Within ML-r²SCAN+U, Ca4MgF10 (I4/m) is found to have a predicted minimum direct band gap of 7.84 eV.

Within ML-DFT-r2SCAN, Mg2V3Te4Mo3Ru6 (Pm) is found to have a bulk modulus (K) of 126 GPa.